## Rb2PtCl6 in Fm-3m, No. 225, substitutional Pr impurity at the Pt site (Pr_{Pt})
ML-HSE06 results
remark: further charges may be stable; 4f levels left out
transition level below conduction band (+1/0): 2.69 eV